RaF4 in P21/m by ML-r²SCAN => effective mass of a hole (m*h) 5.5 m₀
Cs9K3In4Sb8 in C2/m, monoclinic by ML-r2SCAN+rVV10 => effective mass of a hole (m*h) 2.15 m₀
SrCa2HfO5 in P4/nmm, tetragonal by ML-r²SCAN => effective mass of a hole (m*h) 1.70 m₀
C7H5DyO7S in P-1 by ML-r2SCAN+rVV10 => effective mass of a hole (m*h) 7.1 m₀
Ca3TiCu5F20 in C2/m, monoclinic by ML-r²SCAN => effective mass of a hole (m*h) 26.9 m₀
K3Rb3Ta2V2As2Se22 in Cc, monoclinic by ML-r2SCAN+rVV10 => effective mass of a hole (m*h) 7.1 m₀
Bi2O(SO4)2 in Ibam, orthorhombic by ML-r²SCAN => effective mass of a hole (m*h) 2.66 m₀
LaBiO3 in C2/c, monoclinic by ML-r²SCAN => effective mass of a hole (m*h) 5.7 m₀
SrVO3F in P21/m, monoclinic by ML-r²SCAN => effective mass of a hole (m*h) 4.7 m₀
Ba7In2Ga5Ag3Te2Se17 in P1, triclinic by ML-r2SCAN+rVV10 => effective mass of a hole (m*h) 1.24 m₀
Cu2TeCl2 in R3, rhombohedral by ML-r2SCAN+rVV10 => effective mass of a hole (m*h) 2.50 m₀
K2Rb2Sn4Te3S3 in P1, triclinic by ML-r²SCAN => effective mass of a hole (m*h) 0.92 m₀